Machine-learning estimates, not calculations

4H-silicon carbide, Nᵢ-Fᵢ pair
functional: estimated HSE06 hybrid DFT
binding energy E_b ((Fᵢ–Nᵢ)⁻¹ formed from Fᵢ⁻¹ + Nᵢ⁰, positive if bound): 0.76 eV

monoclinic hafnium dioxide in P2₁/c, Mnᵢ-Si(Hf) pair
functional: ML-estimated HSE06 hybrid DFT
binding energy E_b ((Si(Hf)–Mnᵢ)⁻² formed from Si(Hf)⁻¹ + Mnᵢ⁻¹, positive if bound): 1.03 eV

corundum (aluminium oxide), Be(Al)-As(O) pair
functional: ML-HSE06 hybrid DFT
binding energy E_b ((As(O)–Be(Al))⁺¹ formed from As(O)⁺² + Be(Al)⁻¹, positive if bound): 2.19 eV

zinc-blende GaAs in F-43m, N on As's site next to interstitial Mn
functional: estimated HSE06 hybrid DFT
binding energy E_b (neutral defects, positive if bound): 0.35 eV